All values below are estimates from a machine-learned model of what the named method would give, not calculations or measurements. Some random noise has been added.

We report the ML-r2SCAN interfacial segregation energy (energy at the preferred interface site, taking the semiconductor interior as zero) for F at an interstitial site at the interface of Si(001) with an overlayer of TiIr (relaxed from COD 1523519) (remark: an idealized interface) as -1.23 eV.
The segregation energy (minimum dopant energy over interface sites minus its energy within the semiconductor) that ML-r2SCAN assigns to one Li atom in an interstitial position in the interfacial region of Cu/SiGe(110) (remark: an idealized interface) is about -1.0 eV.
We consider a single Pt interstitial at the plane of contact between NiB and Si(001) (remark: an idealized interface), for which the ML-r2SCAN interfacial segregation energy is about -2.00 eV.
Based on ML-r2SCAN, the solute segregation energy (energy with the dopant at its preferred interface site less that with it in the semiconductor) for an interstitial Al atom at the Si(110) face beneath a layer of TiN (remark: an idealized interface) is estimated at about -3.1 eV.
